Machine-learning estimates, not calculations

When Ti₆Ge₅(010) [Ibam] on a hafnium disilicide (010) [Cmcm] substrate is calculated with estimated r2SCAN+rVV10, the work of separation is 3.1 J/m².

We ran estimated r2SCAN+rVV10 on magnesium(0001) [P6₃/mmc] on a thallium bismuth sulfide (0001) [R3̄m] substrate (remark: this method failed a lab check: work of separation) and found that its work of separation is 0.27 J/m².

We ran estimated r2SCAN+rVV10 on Pt₅Se₄(001) [P2₁/c] on a Ti₃B₄(001) [Immm] substrate and found that its work of separation is 2.9 J/m².

When copper niobium selenide (110) [P4̄3m] on a lanthanum lutetium oxide (100) [Pnma] substrate is calculated with estimated r2SCAN+rVV10, the work of separation is 0.99 J/m².

When iron(100) [Im3̄m] on a titanium trialuminide (001) [I4/mmm] substrate is calculated with estimated r2SCAN+rVV10, the work of separation is 4.31 J/m².

We ran estimated r2SCAN+rVV10 on Sr₃As₄(110) [Fdd2] on a magnesium oxide (100) [Fm3̄m] substrate and found that its work of separation is 0.45 J/m².

We ran estimated r2SCAN+rVV10 on tantalum triselenide (001) [P2₁/m] on a Mo₃Ge(110) [Pm3̄n] substrate and found that its work of separation is 2.54 J/m².

When Pnma SrCaGe(100) on Cmce P(010) is calculated with estimated r2SCAN+rVV10, the work of separation is 0.94 J/m².

When dititanium oxide (101̄0) [P3̄m1] on a SrCaGe(100) [Pnma] substrate is calculated with estimated r2SCAN+rVV10 (remark: this method failed a lab check: work of separation), the work of separation is 1.7 J/m².

When R-3m NaInSe2(11-20) on I-42d AgInS2(110) is calculated with estimated r2SCAN+rVV10, the work of separation is 0.86 J/m².

When yttrium disilicide (112̄0) [P6/mmm] on a beryllium(101̄1) [P6₃/mmc] substrate is calculated with estimated r2SCAN+rVV10, the work of separation is 1.81 J/m².

We ran estimated r2SCAN+rVV10 on Hf₃Si₂(110) [P4/mbm] on a Nb₃B₄(101) [Immm] substrate and found that its work of separation is 4.73 J/m².

When lanthanum(111) [Fm3̄m] on a gold(110) [Fm3̄m] substrate is calculated with estimated r2SCAN+rVV10, the work of separation is 3.36 J/m².

When bismuth ruthenate (100) [Fd3̄m] on a Sc₄C₃(100) [I4̄3d] substrate is calculated with estimated r2SCAN+rVV10 (remark: this method failed a lab check: work of separation), the work of separation is 3.43 J/m².

We ran estimated r2SCAN+rVV10 on tantalum(110) [Im3̄m] on a bismuth indate (010) [Pna2₁] substrate (remark: this method failed a lab check: work of separation) and found that its work of separation is 3.89 J/m².

We ran estimated r2SCAN+rVV10 on P213 PdGa(100) on P63/mmc Mo2GaC(0001) and found that its work of separation is 3.79 J/m².

We ran estimated r2SCAN+rVV10 on ruthenium monosilicide (100) [P2₁3] on a MgSe₂(100) [Pa3̄] substrate and found that its work of separation is 1.54 J/m².

We ran estimated r2SCAN+rVV10 on tungsten(110) [Im3̄m] on a praseodymium dihydride (110) [Fm3̄m] substrate and found that its work of separation is 2.59 J/m².

We ran estimated r2SCAN+rVV10 on titanium(III) oxide (0001) [R3̄c] on a tantalum diboride (0001) [P6/mmm] substrate and found that its work of separation is 3.08 J/m².

When tungsten carbide (112̄0) [P6̄m2] on a ThRh₃(100) [Pm3̄m] substrate is calculated with estimated r2SCAN+rVV10, the work of separation is 5.06 J/m².

We ran estimated r2SCAN+rVV10 on P-6m2 TaN(10-11) on Fm-3m Ag(111) and found that its work of separation is 2.94 J/m².

When ruthenium dioxide (110) [P4₂/mnm] on a V₃S(110) [I4̄2m] substrate is calculated with estimated r2SCAN+rVV10, the work of separation is 4.17 J/m².

We ran estimated r2SCAN+rVV10 on dinickel silicide (001) [Pnma] on a rubidium telluride (111) [Fm3̄m] substrate (remark: this method failed a lab check: work of separation) and found that its work of separation is 0.7 J/m².

We ran estimated r2SCAN+rVV10 on hafnium nitride (100) [Fm3̄m] on a Bi₁₂GeO₂₀(100) [I23] substrate (remark: this method failed a lab check: work of separation) and found that its work of separation is 2.37 J/m².

When Sr(111) on B-ended TaB2(0001) (aluminium diboride structure) is calculated with estimated r2SCAN+rVV10 (remark: this method has passed no lab check, and failed one on pairs that react), the work of separation is 2.64 J/m².

When Ba₃GeO(010) [Pnma] on a copper zinc germanium sulfide (001) [I4̄2m] substrate is calculated with estimated r2SCAN+rVV10, the work of separation is 1.13 J/m².

When Pnma NdScO3(100) on F-43m SiGe(110) is calculated with estimated r2SCAN+rVV10, the work of separation is 1.93 J/m².

When tungsten(110) [Im3̄m] on a Cu₂CdSnTe₄(101) [I4̄2m] substrate is calculated with estimated r2SCAN+rVV10 (remark: this method failed a lab check: work of separation), the work of separation is 2.46 J/m².

When BaAg₅(101̄0) [P6/mmm] on a zirconia(001) [P4₂/nmc] substrate is calculated with estimated r2SCAN+rVV10 (remark: this method failed a lab check: work of separation), the work of separation is 0.92 J/m².

When chromium aluminum carbide (0001) [P6₃/mmc] on a HfIr₃(111) [Pm3̄m] substrate is calculated with estimated r2SCAN+rVV10, the work of separation is 6.3 J/m².

We ran estimated r2SCAN+rVV10 on silver(100) [Fm3̄m] on a zinc sulfide (100) [F4̄3m] substrate (remark: this method failed a lab check: work of separation) and found that its work of separation is 0.93 J/m².

When Im-3m W(100) on F-43m GaSb(100) is calculated with estimated r2SCAN+rVV10 (remark: this method failed a lab check: work of separation), the work of separation is 3.36 J/m².